Machine-learning estimates, not calculations

- HfO<sub>2</sub> (Pca2<sub>1</sub>), Zr replacing Hf neighboring W replacing Hf: ML-HSE06 (remark: shallow levels aren't counted) transition level above valence band (+1/0) 3.46 eV